Learned estimates of DFT results for known or invented materials (not first-principles results):

sodium pentahydrogen bis(phosphate) in C2/c was studied in ML-r2SCAN shifted to the HSE06 gap, where its V-number equals 89. CuNa2O2 in C2/m was studied in ML-r2SCAN+U shifted to the HSE06 gap, where its V-number equals 13.7. Within ML-r2SCAN with independent particles and HSE06's gap, Nb2O5 in Pmmn is found to have a V-number of 23.0. Within ML-r2SCAN shifted to the HSE06 gap, VNa5O5 in C2/c is found to have a V-number of 17.1. IrMn3Na4F12 in Ibam was studied in ML-r2SCAN+U shifted to the HSE06 gap, where its V-number equals 49.0. Within ML-r2SCAN+U shifted to the HSE06 gap, caesium manganese fluoride in Pnma is found to have a V-number of 75. Within ML-r2SCAN+rVV10 shifted to the HSE06 gap, C3H16F7N in P21/m is found to have a V-number of 118. In3ScAs2O10 in P63mc was studied in ML-r2SCAN shifted to the HSE06 gap, where its V-number equals 23.5. Within ML-r2SCAN shifted to the HSE06 gap, Na7S2I2Br in I4/mmm is found to have a V-number of 18.7. Within ML-r2SCAN shifted to the HSE06 gap, Al3Ba2O6F in P-1 is found to have a V-number of 61.1. Within ML-r2SCAN shifted to the HSE06 gap, W2U11Ag8Na2O44 in P-1 is found to have a V-number of 13.4. Within ML-r2SCAN+rVV10 shifted to the HSE06 gap, K3ClBr2 in P-3m1 is found to have a V-number of 42.9. Within ML-r2SCAN shifted to the HSE06 gap, KTeVO6 in P21/c is found to have a V-number of 18.9. TaTiAlO6 in P42nm was studied in ML-r2SCAN shifted to the HSE06 gap, where its V-number equals 24.3. Within ML-r2SCAN+rVV10 shifted to the HSE06 gap, C14H7N4O12Rb in P-1 is found to have a V-number of 13.6. Si7Sn7H8Br2O4 in P-1 was studied in ML-r2SCAN+rVV10 shifted to the HSE06 gap, where its V-number equals 6.9. KInCoO3 in Cmcm was studied in ML-r2SCAN+U shifted to the HSE06 gap, where its V-number equals 19.1. Mg4Na3RbBr12 in P2/c was studied in ML-r2SCAN+rVV10 shifted to the HSE06 gap, where its V-number equals 36.2. Li3Na3B2As4 in Cm was studied in ML-r2SCAN shifted to the HSE06 gap, where its V-number equals 7.0. Within ML-r2SCAN shifted to the HSE06 gap, HfBiSbO6 in P-31c is found to have a V-number of 24.1. Within ML-r2SCAN+rVV10 shifted to the HSE06 gap, HgBaGeSe4 in Ama2 is found to have a V-number of 8.5. Within ML-r2SCAN shifted to the HSE06 gap, CoNaS2 in P-3m1 is found to have a V-number of 6.14. CuPb2Li2B4O10 in C2/c was studied in ML-r2SCAN shifted to the HSE06 gap, where its V-number equals 43.9. ZnSr2TeO6 in C2/m was studied in ML-r2SCAN shifted to the HSE06 gap, where its V-number equals 36.5. AgRb7Cl12 in P2221 was studied in ML-r2SCAN+rVV10 shifted to the HSE06 gap, where its V-number equals 6.7. (FH3OH)3VO4 in R3c was studied in ML-r2SCAN+rVV10 shifted to the HSE06 gap, where its V-number equals 50.8. Within ML-r2SCAN shifted to the HSE06 gap, Li10La14O25Cl2 in F23 is found to have a V-number of 37.6. CuRb2Cl3 in Pnma was studied in ML-r2SCAN+rVV10 shifted to the HSE06 gap, where its V-number equals 39.5. C8H8ClLiO2 in P-1 was studied in ML-r2SCAN+rVV10 shifted to the HSE06 gap, where its V-number equals 25.9. Within ML-r2SCAN+rVV10 shifted to the HSE06 gap, Hg2SiO4 in Fddd is found to have a V-number of 21.3. Within ML-r2SCAN+U shifted to the HSE06 gap, AgFeMn2K4Cl12 in P21/c is found to have a V-number of 6.19. C8H8Cl2HgN4S2 in C2/c was studied in ML-r2SCAN+rVV10 shifted to the HSE06 gap, where its V-number equals 20.7.